Estimates, from a fitted model

For each compound: ML-estimated thermionic work function [eV]; ML-estimated Debye temperature [K]
ZrS$_{0.2}$Se$_{1.8}$ | 5.31, 224
TmSbS4 | 5.00, 236
Tm-Cd compound Tm$_{3}$Cd$_{7}$ | 4.00, 218
nickel oxide Ni$_{2}$O | 4.79, 391
Ga2NiSe4 | 4.88, 215
thallium samarium selenide TlSmSe$_{2}$ | 3.95, 179
Cs2AgBiBr1.16I4.84 | 4.91, 120
tantalum germanide Ta$_{3}$Ge | 4.17, 257
ZrS$_{1.77}$Se$_{0.23}$ | 5.31, 269
ZrCdSe3 | 4.96, 206
RuSiSe | 4.80, 459
Eu$_{6}$Si$_{2}$Ge$_{5}$ | 2.98, 241
Si$_{2}$Au | 5.03, 321
sodium cobalt bismuth arsenide Na$_{3}$Co$_{3}$Bi$_{2}$As$_{5}$ | 3.25, 219
K$_{3}$Li$_{4}$Tc$_{3}$S$_{2}$O$_{20}$ | 5.18, 307
Tb2HgFe3S7 | 4.69, 264